Estimates for ideal, clean interfaces

When a palladium(100)/zinc aluminum selenide (100) stack is calculated with ML-estimated r2SCAN+rVV10 (remark: this method failed a lab check: work of separation), the W_sep is 1.9 J/m^2.